Machine-learning estimates for possibly hypothetical materials (not simulated directly):

We ran ML-r2SCAN meta-GGA on Au$_{4}$Ba$_{2}$GeV$_{3}$ (P-4m2, No. 115) and found that its unscreened plasma frequency is 1.82 eV. When the CrCuMnS$_{4}$ (101) surface (Imma, No. 74) is calculated with ML-r2SCAN meta-GGA, the work function φ is 5.05 eV.